Estimates for ideal, clean interfaces

| formula | method | remark | work of separation [J m-2] |
|---|---|---|---|
| GaN(10-10) [P6_3mc] on CdCl2(0001) [R-3m] | ML-estimated r²SCAN+rVV10 | - | 0.31 |
| NiB(010) [Cmcm] on NiMnSb(111) [F-43m] | ML-estimated r²SCAN+rVV10 | - | 3.15 |
| Ti2GaN(0001) [P6_3/mmc] on Lu(10-10) [P6_3/mmc] | ML-estimated r²SCAN+rVV10 | - | 3.4 |
| Sr3BiN(110) [Pm-3m] on Dy2O3(110) [Ia-3] | ML-estimated r²SCAN+rVV10 | - | 1.06 |
| TiC(100) [Fm-3m] on ZrGeO4(001) [I4_1/a] | ML-estimated r²SCAN+rVV10 | this method failed a lab check: work of separation | 1.02 |
| WSe2(0001) [P6_3/mmc] on K2PtCl6(111) [Fm-3m] | ML-estimated r²SCAN+rVV10 | - | 0.28 |
| RuAl(100) [Pm-3m] on Fe3Al2Si4(010) [Cmcm] | ML-estimated r²SCAN+rVV10 | - | 6.29 |
| TaAs2(20-1) [C2/m] on Co2FeAl(110) [Fm-3m] | ML-estimated r²SCAN+rVV10 | - | 2.77 |
| P4/mmm TiAl(101) on P213 PdGa(100) | ML-estimated r²SCAN+rVV10 | - | 3.05 |
| InGaP2(100) [P-4m2] [zincblende (110)] on KMnF3(111) [Pm-3m] | ML-estimated r²SCAN+rVV10 | - | 0.84 |
| P42/mnm IrO2(100) on P63mc GaN(11-20) | ML-estimated r²SCAN+rVV10 | this method failed a lab check: work of separation | 2.21 |
| SrBiO3(011) [P2_1/c] on SrCO3(001) [Pnma] | ML-estimated r²SCAN+rVV10 | - | 1.07 |
| Mo2B(211) [I4/mcm] on W(110) [Im-3m] | ML-estimated r²SCAN+rVV10 | - | 5.94 |
| Sr3As4(010) [Fdd2] on AlP(100) [F-43m] | ML-estimated r²SCAN+rVV10 | - | 1.18 |
| Pt2Si3(10-10) [P6_3/mmc] on LiF(100) [Fm-3m] | ML-estimated r²SCAN+rVV10 | this method failed a lab check: work of separation | 0.36 |
| Fm-3m Co(110) on P4/mbm V3B2(110) | ML-estimated r²SCAN+rVV10 | - | 4.93 |